## Fm-3m AgCl(100) on Fm-3m HfO2(110), fit 2
ML-r2SCAN+rVV10 with HSE06 band edges results
valence-band edge of the film above that of the substrate: 1.14 eV

## bilayer NbPdTe5
ML-r2SCAN+rVV10 results
remark: this method failed a lab check
work of adhesion (W_ad): 0.357 J/m^2

## (11-20)-oriented Ag3 Sn1 Te3 surface in R-3
ML-r²SCAN results
work function: 4.93 eV

## Mg1 Mn1 Sn4 in Pmmn
ML-r²SCAN results
plasma energy: 3.97 eV

## Sn(100) contact to 1L GeS
ML-r2SCAN+rVV10 with HSE06 band edges results
remark: this method failed a lab check
E_c − E_F at the interface: 1.02 eV

## Ga4 Ge1 Mn2 Ni5 Si2 in P4/nmm
ML-GGA-PBEsol results
electrical resistivity at 300 K: 31.8 micro-ohm cm

## amorphous Hf57Zr22Al21 oxide
ML-r2SCAN with HSE06's shift results
remark: a learned potential made the glass; this method failed a lab check
predicted Tauc gap energy E_T: 5.39 eV

## Bi2 O2 Te1 in I4/mmm, H in an interstitial position
an ML model of the study of a defect (r2SCAN, against HSE06's band edges) results
remark: further charges may be stable
mid-gap defect formation energy in the most favourable chemical-potential limit: 1.24 eV

## Y2CoPtC in Cmce, neutral Pt vacancy, Pt-rich
ML-r²SCAN results
defect formation enthalpy ΔH_f: 2.67 eV

## Be1 Mg3 S8 Zn4 in P1
ML-r2SCAN+rVV10 results
ΔE_f: -1.23 eV/atom

## O6 Sr2 U1 Zr1 in P21/c, neutral O vacancy, O-rich
ML-r2SCAN+U results
defect formation enthalpy ΔH_f: 6.76 eV

## non-crystalline silicon tungsten strontium oxide (W/(Si+W+Sr) = 0.23, Sr/(Si+W+Sr) = 0.09)
ML-r2SCAN+rVV10 results
remark: a learned potential made the glass
formation energy relative to the pure elements: -2.77 eV/atom